Within ML-DFT (r2SCAN), amorphous B68Zr25Si7 (remark: a learned potential made the glass; the modulus is about 15% above a fully relaxed glass's) is found to have an E of 222 GPa.
Al24Ba76 glass was studied in ML-DFT (r2SCAN) (remark: a learned potential made the glass; the modulus is about 15% above a fully relaxed glass's), where its E equals 17 GPa.
amorphous W0.64Si0.36O2.64 was studied in ML-r2SCAN+rVV10 (remark: a learned potential made the glass), where its E equals 41 GPa.
amorphous As43Se15Te42 was studied in ML-r2SCAN+rVV10 (remark: a learned potential made the glass), where its E equals 19 GPa.